Estimates for ideal, clean interfaces

{"compound": "Ni3Ge (110) [Pm-3m]/As2Se3 (010) [P2_1/c] interface", "method": "ML-estimated r²SCAN+rVV10", "remark": "this method failed a lab check: work of separation", "work of separation [J/m²]": 2.19}
{"compound": "Fm-3m TiN(100) on Cmcm TaB(111)", "method": "ML-estimated r²SCAN+rVV10", "work of separation [J/m²]": 2.25}